ML-r2SCAN+rVV10 gives hexagonal AuSn(0001) grown on cubic Si(111) (remark: this method failed a lab check) a separation work of 2.33 J/m2.

ML-r2SCAN+rVV10 gives tetragonal Mo₅Ge₃(110) grown on orthorhombic SiSe₂(110), coincidence cell 4 (remark: this method failed a lab check) a separation work of 0.94 J/m2.

ML-r2SCAN+rVV10 predicts that face-centered cubic Al(110) grown on cubic SrF₂(110) (remark: this method failed a lab check) has a separation work of 0.64 J/m2.

ML-r2SCAN+rVV10 predicts that hexagonal MoP(101̄1) grown on HfO₂(001) (Pbca) (remark: this method failed a lab check) has a separation work of 1.75 J/m2.